Estimated by a model fitted to DFT

- 4H-CSi (P63mc), potassium–calcium complex (K(i)–Ca(Si)): estimated hybrid DFT (HSE06) E_b for Ca(Si)[0] + K(i)[+] ⇌ (Ca(Si)-K(i))[+] (> 0 is attractive) 0.64 eV
- rutile O2Sn (P42/mnm), sulfur–aluminum complex (S(O)–Al(Sn)): ML-predicted hybrid DFT (HSE06) E_b for Al(Sn)[−] + S(O)[2+] ⇌ (Al(Sn)-S(O))[+] (> 0 is attractive) 1.59 eV
- β-Ga2O3 (C2/m), Li on Ga's site next to Lu on Ga's site: ML-estimated hybrid DFT (HSE06) E_b for neutral defects (> 0 is attractive) 0.49 eV
- anatase (O2Ti), cobalt–bromine complex (Co(i)–Br(O)): estimated hybrid DFT (HSE06) E_b for Br(O)[3+] + Co(i)[3+] ⇌ (Br(O)-Co(i))[6+] (> 0 is attractive) -0.74 eV
- h-BN (P63/mmc), C on N's site next to P on N's site: ML-predicted hybrid DFT (HSE06) E_b for C(N)[+] + P(N)[+] ⇌ (C(N)-P(N))[2+] (> 0 is attractive) 1.16 eV
- cubic Y2O3 (Ia-3), La on Y's site next to Si on Y's site: ML-predicted hybrid DFT (HSE06) E_b for La(Y)[0] + Si(Y)[2−] ⇌ (La(Y)-Si(Y))[2−] (> 0 is attractive) 0.26 eV
- c-Si, iron–nitrogen complex (Fe(i)–N(Si)): surrogate hybrid DFT (HSE06) E_b for N(Si)[0] + Fe(i)[0] ⇌ (N(Si)-Fe(i))[0] (> 0 is attractive) 1.31 eV
- hexagonal La2O3, carbon–silver complex (C(La)–Ag(La)): ML-predicted hybrid DFT (HSE06) E_b for Ag(La)[0] + C(La)[3+] ⇌ (Ag(La)-C(La))[3+] (> 0 is attractive) 1 eV
- monoclinic HfO2 (P21/c), Cu on Hf's site next to Ti on Hf's site: ML-estimated hybrid DFT (HSE06) E_b for Cu(Hf)[+] + Ti(Hf)[0] ⇌ (Cu(Hf)-Ti(Hf))[+] (> 0 is attractive) 0.29 eV
- B1 MgO, vacancy–sulfur complex (V(O)–S(O)): estimated hybrid DFT (HSE06) E_b for neutral defects (> 0 is attractive) 0.2 eV
- 2H-MoS2 (P63/mmc), germanium–chlorine complex (Ge(Mo)–Cl(S)): ML-predicted hybrid DFT (HSE06) E_b for Cl(S)[+] + Ge(Mo)[2−] ⇌ (Cl(S)-Ge(Mo))[−] (> 0 is attractive) 1.38 eV
- bixbyite In2O3 (Ia-3), lanthanum–germanium complex (La(In)–Ge(In)): ML-predicted hybrid DFT (HSE06) E_b for neutral defects (> 0 is attractive) 0.2 eV
- GaInO4Zn (P2/m), tungsten–calcium complex (W(In)–Ca(In)), an ordered alloy: ML-estimated hybrid DFT (HSE06) E_b for neutral defects (> 0 is attractive) 2.99 eV
- ZnTe (F-43m), La on Zn's site next to a vacancy of Te: estimated hybrid DFT (HSE06) E_b for Fermi level in the middle of the gap (> 0 is attractive) 0.72 eV
- baddeleyite (O2Zr), vacancy–vacancy complex (V(Zr)–V(Zr)): estimated hybrid DFT (HSE06) E_b for neutral defects (> 0 is attractive) 1.06 eV
- sapphire (Al2O3), sodium–fluorine complex (Na(i)–F(i)): ML-predicted hybrid DFT (HSE06) E_b for F(i)[+] + Na(i)[+] ⇌ (F(i)-Na(i))[2+] (> 0 is attractive) -0.02 eV